# Values estimated by a neural network (not first-principles results)

Q: What does ML-r2SCAN give for the (01-11) surface of FeCuSb2 (P-3m1)?
A: The WF is 4.52 eV.

Q: What does ML-r2SCAN give for the (0001) surface of Ag3CuY2 (P63/mmc, hexagonal)?
A: The WF is 3.18 eV.

Task: estimate the ML-RPBE result for the (10-10) surface of NiHfC (P-62m, hexagonal).
Answer: WF 3.66 eV

Task: estimate the ML-r2SCAN result for the (0001) surface of Zr3SrSe4 (R-3m, rhombohedral).
Answer: WF 2.91 eV